# Learned estimates of DFT results for known or invented materials (not simulated directly)

Calculations on InₓAl₁₋ₓAs (x = 0.6875)/AlSb, pseudomorphic on GaAs₀.₀₆₂₅Sb₀.₉₃₇₅(001) with ML-HSE06 + spin-orbit coupling (remark: this method failed a lab check) yield a ΔE_v (In₀.₆₈₇₅Al₀.₃₁₂₅As relative to AlSb) of -0.32 eV.